A fitted model's guesses for known or invented materials (not calculations):

According to ML-r²SCAN+rVV10 with HSE06 band edges, the In(001)–single-layer GaTe interface (remark: this method failed a lab check) has an electron Schottky barrier of 0.5 eV.
According to ML-r²SCAN+rVV10 with HSE06 band edges, monolayer phosphorene on TiN(110) (remark: this method failed a lab check) has an electron Schottky barrier of 0.4 eV.